ML-r2SCAN predicts that BSO4F (R3) has a bulk modulus of 24.7 GPa.
ML-r2SCAN gives K20Mg3ZnCu16 (P4/mmm) a bulk modulus of 11.8 GPa.
ML-r2SCAN+U predicts that ZrVO2Cl2 (Pmm2) has a bulk modulus of 31.3 GPa.
ML-r2SCAN predicts that CaYInTe3 (P3m1) has a bulk modulus of 32.5 GPa.